Surrogate-model predictions

According to ML-estimated r2SCAN+rVV10, the Bi (01-12)/Hf<sub>5</sub>Ge<sub>3</sub> (10-10) interface has a work of separation of 2.34 J/m^2.

According to ML-estimated r2SCAN+rVV10, the Ag (110)/CrI<sub>3</sub> (0001) interface (remark: this method failed a lab check: work of separation) has a work of separation of 0.6 J/m^2.

According to ML-estimated r2SCAN+rVV10, Pm-3m LaMg(100) on P-3m1 CaZn2P2(0001) (remark: this method failed a lab check: work of separation) has a work of separation of 1.9 J/m^2.

According to ML-estimated r2SCAN+rVV10, P4/mmm NbIr(110) on Fd-3m TiW(100) [bcc (100)] has a work of separation of 4.81 J/m^2.